Rough figures, taken from calculations and perturbed at random.

System: C2/c Ta2O5(110) on I-42d MgGeAs2(101); functional: approximate r2SCAN+rVV10; work of interfacial separation: about 0.85 J m-2.
This section concerns a film of CrN(100) [Fm-3m] on InGaP2(100) [P-4m2] [zincblende (110)], whose work of interfacial separation in approximate r2SCAN+rVV10 is 1.1 J m-2.
Entry for Ga(010) on HfN(110) (rock salt structure): approximate r2SCAN+rVV10 work of separation (WoS) = 2.86 J m-2.
The approximate r2SCAN+rVV10 prediction for the work of interfacial separation of a film of AlB2(10-12) [P6/mmm] on MgGeAs2(101) [I-42d] (remark: this method failed a lab check: work of separation) is 1.4 J m-2.
As for a Ni(001) coating on RuSi(110) (caesium chloride type) (remark: this method failed its lab check), the work of separation (WoS) with approximate r2SCAN+rVV10 comes out at about 4.6 J m-2.
Next is a film of LaCuOSe(101) [P4/nmm] on Ca3BN3(110) [P4/mmm], where approximate r2SCAN+rVV10 puts the work of interfacial separation at 1.36 J m-2.
Turning to a film of SrCaGe(001) [Pnma] on GaP(100) [F-43m], the approximate r2SCAN+rVV10 work of interfacial separation amounts to about 1.81 J m-2.
The work of interfacial separation obtained with approximate r2SCAN+rVV10 for a film of ZrH2(112) [I4/mmm] on TlBr(110) [Pm-3m] (remark: this method failed a lab check: work of separation) is about 1.0 J m-2.
The approximate r2SCAN+rVV10 value of the work of separation (WoS) for a NiAl(110) coating on HfC(001) (rock salt type) is 2.62 J m-2.
Approximate r2SCAN+rVV10 work of interfacial separation for a film of ZrO2(001) [P4_2/nmc] on Ca3VN3(100) [Cmcm]: about 1.3 J m-2.
For a Ni(001) coating on Al2O3(0001) (corundum structure) (remark: this method failed a lab check: a work of adhesion's change between two substrates), the approximate r2SCAN+rVV10 work of separation (WoS) is about 1.53 J m-2.
The work of interfacial separation that approximate r2SCAN+rVV10 assigns to a film of Sr(0001) [P6_3/mmc] on SiO2(110) [I-42d] (remark: this method failed a lab check: work of separation) is 2.98 J m-2.
